Estimates, from a fitted model

Ho<sub>1.96</sub>Er<sub>0.04</sub>Co<sub>12</sub>As<sub>7</sub>; ML-estimated total thermal conductivity; 0.52 W/(m K)